Machine-learning estimates, not calculations

monoclinic ZrO₂ in P2₁/c, monoclinic, Ta–As defect pair (TaZr–AsO) by estimated HSE06 (remark: shallow levels aren't counted) => (0/−) thermodynamic transition level below the conduction band edge 0.46 eV